Estimates for ideal, clean interfaces

Formula & Method & Remark & Ideal work of separation (W$_{sep}$) [J/m2] \\
\hline
cubic Co$_{2}$MnSi(111)/rhombohedral SmSI(0001) & surrogate r²SCAN+rVV10 & this method failed a lab check: work of separation & 0.57 \\